Surrogate-model predictions

Q: What does ML-predicted HSE06 give for an interstitial Co atom directly beside Ag at a site normally held by Si in diamond cubic Si (remark: shallow levels aren't counted)?
A: The ε(+1/0) above the valence band maximum is 0.39 eV.